Estimated by a model fitted to DFT

According to ML-predicted r2SCAN+rVV10, MoO2(10-1) (P2_1/c) deposited on MnAl(201) (P4/mmm) has an interfacial work of separation of 2.25 J/m².

According to ML-predicted r2SCAN+rVV10, Ti(10-10) (P6_3/mmc) deposited on PdS(001) (P4_2/m) (remark: this method failed a lab check: work of separation) has an interfacial work of separation of 4.65 J/m².

At the ML-predicted r2SCAN+rVV10 level, TaSb2(10-1) (C2/m) deposited on LiO(10-10) (P6_3/mmc) (remark: this method failed a lab check: work of separation) shows an interfacial work of separation of 0.53 J/m².

According to ML-predicted r2SCAN+rVV10, Pnma NiSi(011) on P63/mmc Mg(10-10) has an interfacial work of separation of 2.68 J/m².

At the ML-predicted r2SCAN+rVV10 level, I-42m Cu2CdSnS4(001) on Aem2 Bi2TeO5(100) shows an interfacial work of separation of 0.41 J/m².

According to ML-predicted r2SCAN+rVV10, MnPd(001) (P4/mmm) deposited on SrHfO3(001) (Pnma) (remark: this method failed a lab check: work of separation) has an interfacial work of separation of 1.54 J/m².

According to ML-predicted r2SCAN+rVV10, Ti2C(110) (Fd-3m) deposited on VTc(100) (Pm-3m) has an interfacial work of separation of 5.03 J/m².

At the ML-predicted r2SCAN+rVV10 level, Cd(0001) on ZrO2(110) (polar orthorhombic hafnia structure) (remark: this method failed a lab check: a work of adhesion's change between two substrates) shows an interfacial work of separation of 0.71 J/m².

At the ML-predicted r2SCAN+rVV10 level, SiC2N4(110) (Pn-3m) deposited on SnO2(100) (P4_2/mnm) shows an interfacial work of separation of 0.44 J/m².

At the ML-predicted r2SCAN+rVV10 level, Nb2GaC(0001) (P6_3/mmc) deposited on Y3Ge5(010) (Fdd2) shows an interfacial work of separation of 3.17 J/m².

At the ML-predicted r2SCAN+rVV10 level, AcCl3(10-10) (P6_3/m) deposited on Cs2TeBr6(111) (Fm-3m) shows an interfacial work of separation of 0.21 J/m².

According to ML-predicted r2SCAN+rVV10, ThGe(100) (Fm-3m) deposited on TaIr3(100) (Pm-3m) has an interfacial work of separation of 4.12 J/m².

According to ML-predicted r2SCAN+rVV10, YCo5(11-21) (P6/mmm) deposited on Rh(111) (Fm-3m) has an interfacial work of separation of 4.32 J/m².

According to ML-predicted r2SCAN+rVV10, the Co2Si-type Ni2Si(101)/Ir(001) interface (remark: this method has passed no lab check, and failed one on pairs that react) has an interfacial work of separation of 4.93 J/m².

At the ML-predicted r2SCAN+rVV10 level, Cmcm TiSi2(001) on Pm-3m ZrRh3(100) shows an interfacial work of separation of 4.87 J/m².

At the ML-predicted r2SCAN+rVV10 level, Y4C5(110) (Pbam) deposited on Cs2PtC2(11-20) (P-3m1) (remark: this method failed a lab check: work of separation) shows an interfacial work of separation of 0.94 J/m².

According to ML-predicted r2SCAN+rVV10, VTc(100) (Pm-3m) deposited on Cu2ZnGeTe4(001) (I-4) (remark: this method failed a lab check: work of separation) has an interfacial work of separation of 3.02 J/m².

According to ML-predicted r2SCAN+rVV10, NiB(111) (Cmcm) deposited on YSi2(001) (I4_1/amd) has an interfacial work of separation of 2.23 J/m².

According to ML-predicted r2SCAN+rVV10, ScGe(010) (Cmcm) deposited on Ni3C(01-12) (R-3c) has an interfacial work of separation of 3.33 J/m².

At the ML-predicted r2SCAN+rVV10 level, BaF2(111) (Fm-3m) deposited on PbTi3O7(101) (P2_1/m) shows an interfacial work of separation of 0.5 J/m².

According to ML-predicted r2SCAN+rVV10, Pm-3m YMg(100) on P-3m1 HfTe2(0001) has an interfacial work of separation of 1.62 J/m².

At the ML-predicted r2SCAN+rVV10 level, the ζ-Fe2N-type Mo2C(110)/CuZn(110) interface (remark: this method has passed no lab check, and failed one on pairs that react) shows an interfacial work of separation of 3.24 J/m².

According to ML-predicted r2SCAN+rVV10, Pnma BaCO3(101) on P63mc ZnO(11-20) has an interfacial work of separation of 0.72 J/m².

According to ML-predicted r2SCAN+rVV10, HoHg(111) (Pm-3m) deposited on B6O(10-11) (R-3m) (remark: this method failed a lab check: work of separation) has an interfacial work of separation of 3.51 J/m².